Estimates, from a fitted model

# ML-estimated band gap [eV]; ML-estimated static dielectric constant ε(0)
Cu₂ZnSnS₀.₄₅Se₃.₅₅ | 1.06 12.7
NaP₂O₅ | 7.03 5.5
Al₀.₉₆In₀.₀₄P | 2.48 9.9
Au₀.₅Ge₀.₂₅Mn₀.₇₅Ca₁.₇₅O₄ | 1.89 15.7
RbCoO₂ | 1.40 9.1
CaTeO₂ | 2.27 12.0
Cs₁.₉₆Rb₀.₀₄O | 1.65 10.2
YAg₃Sb₂S₈ | 1.50 20.5
BeCu₄Ge₂Bi₄S₁₃ | 1.21 24.6
Ce0.9Sr0.1SF | 2.12 14.5
Ca3Si0.15Ge0.85O | 0.82 27.5
Pr₂Ti₃ZnGe₂O₁₄ | 3.42 23.3
Na₀.₉₂S₂Tl₀.₀₈Y | 3.60 13.0
RbZn(BO₂)₃ | 5.32 5.1
Cd2Al2S5 | 3.36 10.7
SrCa₃S₄ | 4.29 10.0